Estimated by a model fitted to DFT

crystal	space group	system	theory	remark	result
HfZrO4	Pc	tungsten atom occupying a zirconium site paired with a cobalt interstitial, an ordered alloy	estimated HSE06	-	binding energy (Fermi level at mid-gap) 0.1 eV
baddeleyite (ZrO₂)	-	complex of the vanadium interstitial and Al substituting for Zr	surrogate DFT-HSE06	-	E_b (isolated defects minus complex) for (Al_Zr-vanadiumᵢ) (q = +2) formed from Al_Zr (q = -1) + vanadiumᵢ (q = +3) 1.78 eV
β-Ga2O3	-	Li on Ga's site next to interstitial K	ML-HSE06	-	stabilization energy of the pair in Li_Ga(-2) + K_i(+1) → Li_Ga–K_i(-1) 1.6 eV
bulk hexagonal BN	-	gallium replacing a boron atom next to a magnesium atom occupying a boron site	ML-HSE06	-	neutral-state association energy 0.5 eV
WC-type TaN	-	Mo_N–V_N complex	ML-estimated r2SCAN	-	kinetic barrier to long-range diffusion 4.55 eV
monoclinic hafnium dioxide	#14	Hf-site Sr adjacent to vanadium at an interstitial site	ML-predicted HSE06	shallow levels aren't counted	(−/2−) thermodynamic transition level above the valence band edge 4.49 eV
zinc-blende ZnSe	-	Al on Zn's site next to Hf on Zn's site	ML-estimated HSE06	-	neutral-state association energy 0.14 eV
zinc-blende CdTe	F-43m	nearest-neighbor pair of a Ti atom occupying a Cd site and Cl on the Te site	surrogate HSE06	-	Fermi-level-dependent binding energy at the conduction band's bottom 0.42 eV